ML-r2SCAN with HSE06 band edges gives O vacancy in In7IrVO8 (F-43m) (in the growth that favours it most) (remark: further charges may be stable) a defect formation energy at mid-gap of 0.4 eV.
ML-r2SCAN+rVV10 predicts that Br5 Cl1 Cs2 Sn1 (I4mm) has a valence-band hole effective mass of 1.5 m0.
ML-r2SCAN+rVV10 predicts that amorphous Bi71As29 (remark: a learned potential made the glass) has a density ρ of 7.3 g/cm^3.
ML-DFT (r2SCAN) gives the I1 Pr1 Rh1(101) surface (P4/nmm) a work function φ of 3.7 eV.
ML-DFT (r2SCAN) gives Ti6Mg2Si (P-62m) a shear modulus of 48 GPa.
ML-r2SCAN with hybrid band edges predicts that an a-In0.6Ti0.4O1.7/GaN stack (remark: a learned potential made the glass; this method failed a lab check) has a conduction-band offset ΔE_c (In0.6Ti0.4O1.7 relative to GaN) of -0.3 eV.
ML-r2SCAN+rVV10 with HSE06 band edges predicts that P-3m1 MgCl2(0001) on F-43m BP(100) has a valence band offset ΔE_v (positive if lower in BP) of -3.1 eV.
ML-DFT (r2SCAN) gives the Fe–Ge antisite pair in Fe2 Ge1 (P-62m) (charge: 0) a formation energy of a close antisite pair of 1.2 eV.
ML-r2SCAN+rVV10 with HSE06 band edges gives NaF(100) on top of Ga2AsP(112) [zincblende (110)] a valence band offset ΔE_v (positive if lower in Ga2AsP) of -4.8 eV.
ML-DFT (r2SCAN) gives Th2ZnC2 (I4/mmm) an intrinsic resistivity at 300 K of 40 μΩ·cm.
ML-DFT (r2SCAN) gives RhTe on AlP(001) an interface energy of 0.5 J m-2.
ML-r2SCAN+U+rVV10 gives Cl6 In1 Li2 Ti1 (P-1) a conduction-band effective mass of 6 m0.